Approximate values from a learned model for real and hypothetical materials (not simulated directly)

When monoclinic Fe2Ga3GdO12Y2 in C2, no. 5 is calculated with ML-r2SCANh, the optical permittivity ε_opt is 4.33.
When Ga3YN4 in Cm is calculated with ML-r2SCANh, the optical permittivity ε_opt is 5.53.
We ran ML-r²SCAN on CdAl3As3Se in R3m and found that its electronic dielectric permittivity εel (r2SCAN meta-GGA) is 7.84.
We ran ML-HSE on monoclinic AlN5Sr3W in C2/m, no. 12 and found that its optical permittivity ε_opt is 4.69.
We ran ML-HSE on hexagonal GdO9WY3 in P6_3, no. 173 and found that its optical permittivity ε_opt is 4.13.
We ran ML-HSE on rhombohedral B4Ga2Mn3O16V in R3m, no. 160 and found that its optical permittivity ε_opt is 4.04.
When orthorhombic Mn2S4Si in Pnma, no. 62 is calculated with ML-HSE, the optical permittivity ε_opt is 5.69.
We ran ML-HSE on Al2Si2O7 in Aea2 and found that its optical permittivity ε_opt is 2.41.
When monoclinic CaO39STi14Zn7 in C2/c, no. 15 is calculated with ML-r²SCAN, the optical permittivity ε_opt is 5.24.
When Hf3Ti4Te2O18 in P2/c is calculated with ML-r²SCAN, the electronic dielectric permittivity εel (r2SCAN meta-GGA) is 5.23.
When triclinic Ag6Ba3S9Se3Si2Sn in P-1, no. 2 is calculated with ML-HSE, the optical permittivity ε_opt is 5.74.
When monoclinic As3SSc3Se8 in C2/c, no. 15 is calculated with ML-HSE, the optical permittivity ε_opt is 11.0.